Predictions of a model fitted to DFT for possibly hypothetical materials (not calculations):

We ran ML-r²SCAN+rVV10 on PrLuSe₃ (Pnma, orthorhombic) and found that its ΔHf is -2.19 eV atom⁻¹. When Sr2Al2SiO7 (P21) is calculated with ML-r²SCAN+rVV10, the ΔHf is -3.37 eV atom⁻¹. When a-Bi₀.₅₉Ti₀.₃₃La₀.₀₈O₁.₆₆₅ is calculated with ML-r²SCAN+rVV10 (remark: a learned potential made the glass), the ρ is 7.25 g/cm³. We ran ML-HSE06 + spin-orbit coupling on the junction between In₀.₅₆₂₅Ga₀.₄₃₇₅P and GaAs₀.₈₇₅Sb₀.₁₂₅, strained to GaAs (110) (remark: this method failed a lab check) and found that its ΔEc (GaAs₀.₈₇₅Sb₀.₁₂₅ relative to In₀.₅₆₂₅Ga₀.₄₃₇₅P) is -0.14 eV. We ran ML-r²SCAN+rVV10 on the Zn(0001)/Sb₂Te₃ monolayer contact and found that its unrelaxed interfacial cleavage energy is 0.49 J m⁻². We ran ML-r2SCAN on Mg2Nb5PRh2 (I4/m) (remark: without LO-TO splitting) and found that its highest optical phonon frequency at Γ is 372 1/cm. We ran ML-r²SCAN+rVV10 on amorphous Sn43In40Bi17 oxide (remark: a learned potential made the glass) and found that its ρ is 7.05 g/cm³. When the aluminum–copper anti-site defect pair in CuAlSe₂ (I4̄2d, tetragonal) (charge: 0) is calculated with ML-r2SCAN, the antisite pair formation energy (nearby sites) is 1.19 eV. We ran ML-r²SCAN with HSE06 band edges on magnesium on the aluminum site in Al₄C₂SeS (I4̄, tetragonal) (Δμ at the growth limit of lowest defect ΔHf) (remark: further charges may be stable) and found that its energy of defect formation with the Fermi level at the gap centre is 2.60 eV. When C₈H₅NO (P2₁/c, monoclinic) is calculated with ML-r2SCAN, the compression modulus is 12.9 GPa. When LaClF₂ (P6̄, hexagonal) is calculated with ML-HSE06, the predicted energy gap is 7.19 eV. When Ra6Sr7H26 (C2/m) is calculated with ML-HSE06, the predicted energy gap is 3.21 eV. When YbSc₃(BO₃)₄ (P1̄, triclinic) is calculated with ML-r²SCAN, quasi-harmonic to first order, the r²SCAN orientation-averaged coefficient of linear thermal expansion at room temperature is 4.7 ppm/K. We ran ML-r2SCAN on a-In₀.₆₂Sn₀.₂W₀.₁₂Ga₀.₀₆O₁.₇₈ (remark: a learned potential made the glass) and found that its static relative permittivity εr is 16.1. When the (103) surface of Ho3P6Ir4Rh2 (Immm) is calculated with ML-PBEsol, the surface energy per unit area is 1.33 J m⁻². When a film of cubic KMgF₃(100) on monoclinic Nb₂O₅(001) is calculated with ML-r²SCAN+rVV10 (remark: this method failed a lab check), the work per unit area to separate the interface into two free surfaces is 0.77 J m⁻². We ran ML-r2SCAN on the (001) surface of Mg5Au4Ge (P-1) and found that its electron work function is 4.07 eV. When an In₂GePdO₇(1 0 0) slab (I4₁md, tetragonal) (from the bulk band edges) is calculated with ML-r²SCAN+U, the VBM depth below vacuum is 7.23 eV. We ran ML-r2SCAN on a dilute Hf solute in Cu (Fm-3m) and found that its dissolution energy from the elemental solute is 0.60 eV. When a-Ge₄₆Se₁₉Si₁₅Te₂₀ is calculated with ML-HSE06 (remark: a learned potential made the glass), the predicted bandgap energy with band tails omitted is 1.54 eV. When AcAg₂O₄ (C2/c, monoclinic) is calculated with ML-r2SCAN, the high-frequency dielectric constant ε∞ is 7.98. We ran ML-r2SCAN on Gd₄AgAu₃ (C2, monoclinic) and found that its shear modulus of elasticity is 22.4 GPa. When BiCuPdS₃ (P2₁2₁2₁, orthorhombic) is calculated with ML-HSE06, the predicted energy gap is 1.23 eV. When the junction between Hg₀.₅Mg₀.₅Te and CdS₀.₁₈₇₅Te₀.₈₁₂₅, strained to In₀.₁₂₅Al₀.₈₇₅Sb (001) is calculated with ML-HSE06 + spin-orbit coupling (remark: this method failed a lab check), the ΔEv (Hg₀.₅Mg₀.₅Te relative to CdS₀.₁₈₇₅Te₀.₈₁₂₅) is 0.08 eV.